| compound | space group | functional | result |
|---|---|---|---|
| Mg<sub>2</sub>GeSiP<sub>4</sub> | I-4 | ML-r2SCAN+rVV10 shifted to the HSE06 gap | refractive index at long wavelengths 2.8 |
| In<sub>3</sub>PtIr<sub>2</sub>Zn<sub>3</sub> | P-62m | ML-r2SCAN meta-GGA | rms Fermi velocity 6.8 ×10⁵ m/s |